Estimates, from a fitted model

# ML-estimated bulk modulus [GPa]; ML-estimated Debye temperature [kelvin]; ML-estimated thermal conductivity [W m⁻¹ K⁻¹]; ML-estimated highest Raman-active frequency [cm⁻¹]; ML-estimated formation enthalpy [eV per atom]
SnB2Te4, 29, 184, 1.83, 690, -0.06
Y2CoS1.85Cr0.15O14Te2, 50, 357, 1.92, 1200, -2.12
O7V2Ho2 (Fd-3m, #227), 200, 479, 2.17, 750, -3.22
C3N, 40, 520, 36.4, 2000, 0.19
NiRh2, 240, 462, 85, 240, 0.02
SrCrFePO8, 65, 394, 2.30, 1100, -2.31
Hf3TaTb8, 52, 172, 5.5, 150, -0.05
Cr2InC, 170, 440, 10.9, 640, -0.08
ZrF2, 80, 382, 7.0, 470, -3.28
K21Tl2.4Cu0.6Mo12O16, 36, 233, 1.44, 700, -1.22
Co0.0485Pt0.9215S2, 50, 251, 39.5, 360, -0.37
Tl2CoC5Ir6O, 190, 261, 6.9, 1000, 0.06
Mn0.22Cd0.78Se, 52, 181, 3.10, 220, -0.74
Ce2Ag2S5, 63, 243, 1.01, 310, -1.47
Ba2Cr2CuF14Hg (C2/c, #15), 51, 273, 1.05, 660, -3.00
LuFe0.86Mn0.14O3, 180, 437, 4.17, 670, -2.85